Task: estimate the ML-r2SCAN+rVV10 result for the (1 1 1) facet of tetragonal Sc4Y3LaO2 [P4/mmm].
Answer: surface energy 1.24 J/m²

Task: estimate the ML-DFT (r2SCAN) result for one platinum and one aluminum atom with their lattice sites swapped in monoclinic Al9Pt3Y2 [C2/c] (charge: 0).
Answer: energy to exchange two nearby atoms 1.92 eV